Estimates, from a fitted model

# ML-estimated band gap [electronvolts]; ML-estimated heat of formation [eV atom⁻¹]; ML-estimated atomic volume [Å^3]; ML-estimated Debye temperature θ_D [K]; ML-estimated thermal conductivity [W/(m K)]
K2GeI6 | 1.41 -0.9 39.8 110 0.470
Ba0.55Sr1.45ZnWO6 | 3.61 -2.7 12.84 370 2.19
LaTlS2 | 2.46 -1.7 28.5 200 1.22
Cd0.01Ga0.99As0.99Se0.01 | 1.39 -0.40 22.7 330 20.0
MnPd3O4 | 0.70 -1.0 11.64 360 10.0
Mn0.96Mg0.04Te | 1.75 -0.56 26.5 190 2.18
Na5Dy0.8Er3.2Si4O16F | 6.46 -3.3 12.47 480 1.87
Rb3Tm2TlSe5 | 2.18 -1.6 31.4 180 0.83
Ba2NiCl2O2 | 2.76 -2.5 19.92 260 1.93
Cd3Sb1.96Ge0.04 | 0.40 -0.07 28.2 150 0.90
Ge0.93Sn0.07 | 0.54 -0.01 23.4 340 9.6
Mn0.99In0.01O2 | 0.97 -1.8 9.61 660 17.4
Nd1.5Ce13.5B8N25 | 3.23 -1.6 13.60 410 3.92
Mn2Te0.75O0.25Se | 1.98 -0.78 23.7 190 1.55
SrAlGaSe4 | 3.23 -1.4 26.7 230 1.19
Ga5.7B0.3P | 1.07 -0.13 19.59 290 7.1